Estimated by a model fitted to DFT

| Crystal | Method | Remark | Work of separation [J/m²] |
|---|---|---|---|
| V₃B₄(112) with a TaO₂(110) overlayer | ML-r2SCAN+rVV10 | - | 2.13 |
| Cr₃C(001) with a Pt(111) overlayer | ML-r2SCAN+rVV10 | - | 5.82 |
| tetragonal ZrO₂(100) with a TiAlN₂(001) [rock salt (100)] overlayer | ML-r2SCAN+rVV10 | this method failed a lab check: work of separation | 2 |
| CsGeI₃(112̄0) with a NbSe₂(0001) overlayer | ML-r2SCAN+rVV10 | this method failed a lab check: work of separation | 0.18 |
| LaInO₃(100) with a NaInSe₂(101̄4) overlayer | ML-r2SCAN+rVV10 | - | 0.85 |
| Im-3m Li(110) on Immm Li2PdO2(011) | ML-r2SCAN+rVV10 | this method failed a lab check: work of separation | 1.1 |
| ZnCl₂(010) with a RuO₂(110) overlayer | ML-r2SCAN+rVV10 | this method failed a lab check: work of separation | 1.02 |
| Ti₆Ge₅(010) with an AlTi₄N₃(0001) overlayer | ML-r2SCAN+rVV10 | - | 4.37 |